Formula & Method & Remark & Static relative permittivity ε$_{r}$ \\
\hline
a-TaTe (atomic ratio Ta:Te = 14:86) & ML-r²SCAN & a learned potential made the glass & 31.6 \\
a-Ti$_{18.6}$Zn$_{9.1}$Nb$_{7.4}$O$_{64.9}$ & ML-r²SCAN & a learned potential made the glass & 26.1 \\
amorphous Si45Sc34Mo21 oxynitride with 47% N & ML-r²SCAN & a learned potential made the glass & 15.1 \\
a-Hf–Al–O–N (24 at.% Hf, 14.1 at.% Al, 47 at.% O and 14.8 at.% N) & ML-r²SCAN & a learned potential made the glass & 17.5 \\
a-Ta$_{18.7}$Si$_{6.6}$Y$_{5.9}$O$_{68.8}$ & ML-r²SCAN & a learned potential made the glass & 14.2 \\
a-Zn$_{22}$Sn$_{11.9}$Sr$_{10.1}$O$_{55.9}$ & ML-r²SCAN & a learned potential made the glass & 13.6 \\
amorphous Zn39Ga29In26Sn6 oxide & ML-r²SCAN & a learned potential made the glass & 13.7 \\
a-SiC$_{0.493}$ (2.298 g/cc) & ML-r²SCAN & a learned potential made the glass & 15.8 \\